Rough figures, taken from calculations and perturbed at random

Compound & Symmetry & System & Functional & Remark & Result \\
\hline
GaAs (gallium arsenide) & - & tin substitutional on gallium neighboring an arsenic-on-gallium antisite defect & approximate HSE06 hybrid DFT & - & E(+2/+1) - E_VBM 0.24 eV \\
diamond cubic Si & Fd-3m & Au on Si's site next to Ge on Si's site & approximate HSE06 hybrid DFT & - & acceptor ionization energy (0/−1) 1.46 eV \\
GaP (gallium phosphide) & - & phosphorus vacancy neighboring a sulfur substitutional on phosphorus & approximate HSE06 hybrid DFT & S_P–v_P(-1) can rearrange into a lower defect; the host may rearrange around S_P–v_P(-1); S_P–v_P(-2) can rearrange into a lower defect; S_P–v_P can rearrange into a lower defect & E(−1/−2) - E_VBM 2.07 eV \\
ferroelectric orthorhombic hafnium oxide & - & carbon substitutional on oxygen neighboring a carbon substitutional on oxygen & approximate HSE06 hybrid DFT & a level of C_O–C_O may be missing & acceptor ionization energy (0/−1) 4.43 eV \\
hexagonal lanthanum oxide & - & oxygen vacancy neighboring a zirconium substitutional on lanthanum & approximate HSE06 hybrid DFT & - & E(+3/+2) - E_VBM 3.4 eV \\
fluorite calcium fluoride & - & fluorine self-interstitial neighboring a sodium substitutional on calcium & approximate HSE06 hybrid DFT & - & E(−1/−2) - E_VBM 2.76 eV \\
MgO (magnesium oxide) & - & oxygen vacancy neighboring the magnesium vacancy & approximate HSE06 hybrid DFT & - & acceptor ionization energy (0/−1) 4.04 eV \\
ordered Hf0.5Zr0.5O2 & Pc & tantalum substitutional on hafnium neighboring an aluminum substitutional on zirconium, an ordered alloy & approximate HSE06 hybrid DFT & the host may rearrange around Al_Zr–Ta_Hf(+2) & E(+2/+1) - E_VBM 0.85 eV \\
wurtzite AlN & P63mc & Mg on Al's site next to Mg on Al's site & approximate HSE06 hybrid DFT & - & E(−1/−2) - E_VBM 1.27 eV \\
4H-silicon carbide & - & fluorine in an interstitial position neighboring a chlorine substitutional on carbon & approximate HSE06 hybrid DFT & - & acceptor ionization energy (0/−1) 2.85 eV \\
theta-Al2O3 & C2/m & Hf on Al's site next to N on O's site & approximate HSE06 hybrid DFT & - & acceptor ionization energy (0/−1) 5.62 eV \\
tetragonal germanium dioxide & - & gallium substitutional on germanium neighboring a gallium substitutional on germanium & approximate HSE06 hybrid DFT & - & acceptor ionization energy (0/−1) -0.22 eV \\
Ge (germanium) & - & substitutional nitrogen atom neighboring a substitutional gallium atom & approximate HSE06 hybrid DFT & - & acceptor ionization energy (0/−1) 0.6 eV \\
alpha-quartz SiO2 & P3221 & Al on Si's site next to Al on Si's site & approximate HSE06 hybrid DFT & - & E(−1/−2) - E_VBM 3.38 eV \\
2H-tungsten diselenide & P6_3/mmc & tungsten vacancy neighboring a molybdenum substitutional on tungsten & approximate HSE06 hybrid DFT & at or just beyond a band edge in HSE06 & E(+1/0) - E_VBM -0.15 eV \\
monoclinic zirconia & P2_1/c & yttrium substitutional on zirconium neighboring a gallium substitutional on zirconium & approximate HSE06 hybrid DFT & the host may rearrange around Ga_Zr–Y_Zr(0) & E(0/−2) - E_VBM 1.36 eV \\
wurtzite GaN & P63mc & As on N's site next to As on N's site & approximate HSE06 hybrid DFT & - & E(+1/0) - E_VBM 0.93 eV \\
c-indium oxide & - & indium vacancy neighboring a magnesium substitutional on indium & approximate HSE06 hybrid DFT & - & E(−1/−3) - E_VBM 2.78 eV \\
InP (indium phosphide) & - & zinc substitutional on indium neighboring a carbon substitutional on phosphorus & approximate HSE06 hybrid DFT & - & E(−1/−2) - E_VBM 0.67 eV \\